Within ML-r2SCAN meta-GGA, a-S-Si-Ge-Te (28 at.% Si, 19 at.% Ge and 16 at.% Te, balance S) (remark: a learned potential made the glass) is found to have an ε(0) of 9.6. Within ML-r2SCAN meta-GGA, a-Zr16.4Hf11.7Al8.4O52.7N10.8 (remark: a learned potential made the glass) is found to have an ε(0) of 20.9. amorphous Y35Hf30Zr20Si15 oxynitride with 64% N was studied in ML-r2SCAN meta-GGA (remark: a learned potential made the glass), where its ε(0) equals 22.4. a-B-Si-P-O (cation ratio B:Si:P = 61:20:19) was studied in ML-r2SCAN meta-GGA (remark: a learned potential made the glass), where its ε(0) equals 3.87. a-H-Si-B-O (25 at.% Si, 15 at.% B and 9 at.% O, balance H, mass density 2.226 g cm⁻³) was studied in ML-r2SCAN meta-GGA (remark: a learned potential made the glass), where its ε(0) equals 8.8. Within ML-r2SCAN meta-GGA, a-Si35.4Al5.3O20.2N39.1 (remark: a learned potential made the glass) is found to have an ε(0) of 7.50. amorphous Al69Zr18La8Si5 oxide was studied in ML-r2SCAN meta-GGA (remark: a learned potential made the glass), where its ε(0) equals 12.3. amorphous Al78Bi22 oxide was studied in ML-r2SCAN meta-GGA (remark: a learned potential made the glass), where its ε(0) equals 12.1. amorphous Nb55Bi31Ba14 oxide was studied in ML-r2SCAN meta-GGA (remark: a learned potential made the glass), where its ε(0) equals 23.9. Within ML-r2SCAN meta-GGA, amorphous Fe66Si19Zr15 oxide (remark: a learned potential made the glass) is found to have an ε(0) of 13.1. a-Si-B-P-O (cation ratio Si:B:P = 61:30:9) was studied in ML-r2SCAN meta-GGA (remark: a learned potential made the glass), where its ε(0) equals 3.73. Within ML-r2SCAN meta-GGA, Zr-C amorphous alloy (12 at.% C, balance Zr, mass density 2.435 g cm⁻³) (remark: a learned potential made the glass) is found to have an ε(0) of 17.3. amorphous Zn39Ga24In22Sn15 oxide was studied in ML-r2SCAN meta-GGA (remark: a learned potential made the glass), where its ε(0) equals 14.0. a-Bi-In-Zn-Sn-O (cation ratio Bi:In:Zn:Sn = 33:29:19:19) was studied in ML-r2SCAN meta-GGA (remark: a learned potential made the glass), where its ε(0) equals 19.3. a-(Zr0.51Hf0.36Ti0.13)O2 was studied in ML-r2SCAN meta-GGA (remark: a learned potential made the glass), where its ε(0) equals 22.5. Within ML-r2SCAN meta-GGA, a-W-P-O (cation ratio W:P = 75:25) (remark: a learned potential made the glass) is found to have an ε(0) of 9.9.